A fitted model's guesses for known or invented materials (not calculations).

Within ML-r²SCAN, LaInSe2 (02-27) (R-3m, rhombohedral) is found to have an ionisation energy of 4.29 eV.